Machine-learning estimates, not calculations

[ML-r2SCAN+rVV10] tetragonal Hf3Ge (100) on top of hexagonal Ti (0001): work of separation = 3.9 J/m²
[ML-r2SCAN+rVV10] Im-3m Mo(110) on P63/mmc Mo2GaC(10-10): work of separation = 3.2 J/m²
[ML-r2SCAN+rVV10] I4/mcm Nb5Si3(110) on R-3c Al2O3(01-12) (remark: this method failed a lab check: work of separation): work of separation = 2.3 J/m²
[ML-r2SCAN+rVV10] Li(110) on PbWO4(001) (scheelite structure) (remark: this method failed a lab check: a work of adhesion's change between two substrates): work of separation = 1.5 J/m²
[ML-r2SCAN+rVV10] Pa-3 ZnSe2(110) on F-43m CuCl(110): work of separation = 0.6 J/m²
[ML-r2SCAN+rVV10] P63/mmc Co(0001) on Fm-3m Pb(100): work of separation = 2.1 J/m²
[ML-r2SCAN+rVV10] C2/m BiS2(10-1) on P4/nmm AgLaOS(102): work of separation = 1.1 J/m²
[ML-r2SCAN+rVV10] tetragonal Ca4Sb2O (001) on top of cubic CaO (100): work of separation = 0.7 J/m²
[ML-r2SCAN+rVV10] tetragonal RuO2 (101) on top of orthorhombic YSi (001): work of separation = 3.3 J/m²
[ML-r2SCAN+rVV10] cubic VN (100) on top of trigonal Ta2C (01-11): work of separation = 3.5 J/m²
[ML-r2SCAN+rVV10] Al(001) on B-ended NbB2(0001) (aluminium diboride structure) (remark: this method has passed no lab check, and failed one on pairs that react): work of separation = 2.8 J/m²
[ML-r2SCAN+rVV10] P-43m Cu3TaTe4(110) on P-43n Ag3PO4(110): work of separation = 1 J/m²
[ML-r2SCAN+rVV10] cubic Ag (111) on top of hexagonal Co (0001): work of separation = 2.6 J/m²
[ML-r2SCAN+rVV10] cubic Th (110) on top of cubic ScPt3 (111): work of separation = 3.8 J/m²
[ML-r2SCAN+rVV10] orthorhombic YSi (010) on top of rhombohedral CuAlO2 (01-12) (remark: this method failed a lab check: work of separation): work of separation = 1.2 J/m²
[ML-r2SCAN+rVV10] P4/mmm Ba2Nb5O9(001) on P63/mmc Tb(10-10): work of separation = 2.5 J/m²
[ML-r2SCAN+rVV10] hexagonal HfB2 (0001) on top of monoclinic Y2MoO6 (110) (remark: this method failed a lab check: work of separation): work of separation = 2.9 J/m²
[ML-r2SCAN+rVV10] cubic CoGa (110) on top of cubic ThRh3 (100): work of separation = 4.1 J/m²
[ML-r2SCAN+rVV10] Fe(110) on YVO4(110) (zircon structure) (remark: this method failed a lab check: a work of adhesion's change between two substrates): work of separation = 1.5 J/m²
[ML-r2SCAN+rVV10] tetragonal Ta3B2 (100) on top of cubic HfRu (100): work of separation = 6.3 J/m²
[ML-r2SCAN+rVV10] cubic Fe3Si (100) on top of cubic CaS (100) (remark: this method failed a lab check: work of separation): work of separation = 1.2 J/m²
[ML-r2SCAN+rVV10] cubic Ir2P (100) on top of orthorhombic CrB4 (101): work of separation = 4.9 J/m²
[ML-r2SCAN+rVV10] cubic Mo3Ge (100) on top of cubic PrH2 (111): work of separation = 2.5 J/m²
[ML-r2SCAN+rVV10] orthorhombic ScGe2 (001) on top of cubic TaN (100): work of separation = 2.1 J/m²